Estimated by a model fitted to DFT

Calculations on one Ti atom in place of a host Zn atom and a single Nb atom replacing Zn on neighbouring sites in zinc-blende ZnTe with ML-predicted HSE06 yield a pair binding energy (Nb_Zn(+1) + Ti_Zn(+2) → Nb_Zn–Ti_Zn(+3)) of -0.53 eV. Calculations on Ag substituting for Si paired with As on the Si sublattice at nearest-neighbour distance in silicon with ML-HSE06 yield a binding energy at E_F = mid-gap of 0.84 eV.